Surrogate-model predictions

formula, method, remark, work of separation [J m⁻²]
Rh2P(100) (Fm-3m)/Sb2S3(101) (Pnma) junction, ML-predicted r2SCAN+rVV10, this method failed a lab check: work of separation, 2.9
TiN(100) (Fm-3m)/LaRh(111) (Cmcm) junction, ML-predicted r2SCAN+rVV10, -, 1.53
In(101) (I4/mmm)/Sb2Te2Se(0001) (R-3m) junction, ML-predicted r2SCAN+rVV10, this method failed a lab check: work of separation, 0.43
Cu2GeTe3(010) (Imm2)/CoCr2O4(110) (Fd-3m) junction, ML-predicted r2SCAN+rVV10, this method failed a lab check: work of separation, 1.05
Bi2O2Se(103) (I4/mmm)/LaAsTe(001) (Pnma) junction, ML-predicted r2SCAN+rVV10, -, 0.99
ZnS(110) (F-43m)/OsAl2(101) (I4/mmm) junction, ML-predicted r2SCAN+rVV10, -, 1.68
Cu3Sn(100) (Pmmn)/PbS(110) (Fm-3m) junction, ML-predicted r2SCAN+rVV10, this method failed a lab check: work of separation, 0.81
Ta3AlC2(0001) (P63/mmc)/BaF2(111) (Fm-3m) junction, ML-predicted r2SCAN+rVV10, this method failed a lab check: work of separation, 0.78
Fd-3m LaRh2(111) on Pm-3m SrHg(100), ML-predicted r2SCAN+rVV10, -, 2.08
I4/mmm Gd2BiO2(101) on Fm-3m AgCl(110), ML-predicted r2SCAN+rVV10, this method failed a lab check: work of separation, 1.51
YIr2(110) (Fd-3m)/Ir2Si(010) (Pnma) junction, ML-predicted r2SCAN+rVV10, -, 4.65
I-42d AgAlSe2(101) on I4/mmm La2O2Te(103), ML-predicted r2SCAN+rVV10, -, 0.75